Estimates, from a fitted model

# ML-estimated bulk modulus B [GPa]; ML-estimated Debye temperature [kelvins]
SrPt2B2Ir: 200 340
Ca3Sb8Pd4: 70 210
cubic Tl1.89Cd0.11Fe2O7 (Fd-3m): 180 370
Cs4GeO4: 30 160
As4BrNO6F4: 21 210
Si4Se15: 14 160
Ge(Mo3S4)2: 80 300
Be4PO7: 170 890
Cmmm Dy2In16Sn7: 49 160
LaFe3P2RhO11: 120 440
Mn0.9Pt0.1B: 220 690
Nb0.96Ru0.04O0.98: 240 530
Al2Nb3: 160 450
CaAs2F12: 16 230
RbEu(FeP)4: 62 340
cubic Sc0.8Zr0.4F3.2 (Pm-3m): 68 410
CeFe4Sn12: 80 270
Cs0.94Rb0.06: 2.1 41
CrGeCu2.76Pt0.24: 140 330
BaCrTeO6: 90 360
Sm2CaO4: 110 400
Ca3MoTaO2.125S6.375: 53 280
gadolinium monoxide: 150 370
HfMoFe: 180 320